Machine-learning estimates, not calculations

{"compound": "α-Al2O3", "space_group": "R-3c", "system": "C on O's site next to K on Al's site", "method": "ML-HSE06", "Eb (neutral pair from neutral constituents, positive = bound) [eV]": 6.5}
{"compound": "zirconia", "space_group": "P42/nmc, no. 137", "system": "interstitial tungsten (W_{i}) diffusion, tetragonal, q=+6", "method": "ML-predicted HSE06", "migration barrier [eV]": 2.65}
{"compound": "C-type scandium oxide", "system": "defect pair of a chlorine-for-oxygen substitution and a nitrogen-for-oxygen substitution", "method": "estimated HSE06", "remark": "shallow levels aren't counted", "transition level (+5/+3) above Ev [eV]": 1.11}
{"compound": "m-hafnium oxide", "system": "defect pair of an yttrium-for-hafnium substitution and chromium at an interstitial site", "method": "surrogate HSE06", "Eb (Y_{Hf}^{-1} + Cr_{i}^{-2} → (Y_{Hf}-Cr_{i})^{-3}, positive = bound) [eV]": -0.2}
{"compound": "tetragonal germanium dioxide", "system": "defect pair of a cadmium-for-germanium substitution and a scandium-for-germanium substitution", "method": "estimated HSE06", "Eb (neutral pair from neutral constituents, positive = bound) [eV]": 0.8}
{"compound": "4H-silicon carbide", "system": "defect pair of a chlorine-for-carbon substitution and a palladium-for-silicon substitution", "method": "ML-estimated HSE06", "Eb (Cl_{C}^{+1} + Pd_{Si}^{-2} → (Cl_{C}-Pd_{Si})^{-1}, positive = bound) [eV]": 2.61}
{"compound": "cadmium telluride", "space_group": "F-43m, no. 216", "system": "interstitial beryllium (Be_{i}) diffusion, zinc-blende, q=+2", "method": "ML-estimated HSE06", "migration barrier [eV]": 0.72}
{"compound": "diamond cubic Si", "space_group": "Fd-3m", "system": "In on Si's site next to Zn on Si's site", "method": "surrogate HSE06", "remark": "shallow levels aren't counted", "acceptor ionization energy (0/-1) [eV]": 0.51}